Learned estimates of DFT results for possibly hypothetical materials

Q: What does ML-r2SCAN+rVV10 give for ML HfSe<sub>2</sub> supported on In(101)?
A: The work per unit area to rigidly separate the interface is 0.48 J/m².

Task: estimate the ML-r2SCAN+rVV10 result for monolayer HfSe2 on Mo(111).
Answer: work per unit area to rigidly separate the interface 1.67 J/m²